Surrogate-model predictions

Al2O3 [C2/m], Cu migration by the vacancy mechanism, θ-phase, on Al's site, paired with a vacancy of Al, charge -4 / surrogate r2SCAN / energy barrier for diffusion (excluding formation): 2.39 eV